(1 1 1) V3Co20B6 surface in Fm-3m; ML-r2SCAN; E_vac − EF 4.63 eV
(10-13) TiIrAsP surface in P63mc; ML-r2SCAN; E_vac − EF 4.63 eV
(0 1 0) BiCu4O3 surface in P-1; ML-r2SCAN; E_vac − EF 4.60 eV
(1 0 0) Ba3SiN3 surface in Cmce; ML-r2SCAN; E_vac − EF 2.15 eV
(1 0 0) La5Te2Bi2 surface in Cmce; ML-r2SCAN+rVV10; E_vac − EF 3.35 eV
(01-12) La2TaN2 surface in R-3m; ML-r2SCAN; E_vac − EF 2.49 eV
(0001) Y5Mo2B6 surface in R-3m; ML-r2SCAN+rVV10; E_vac − EF 3.72 eV
(11-28) Al3NbBe4Mo4 surface in P-3m1; ML-r2SCAN; E_vac − EF 4.42 eV